Surrogate-model predictions

monoclinic HfO2, complex of Mg in place of one Hf atom and interstitial Be | estimated HSE06 (remark: shallow levels aren't counted) | +2/0 level, VBM-referenced: 0.67 eV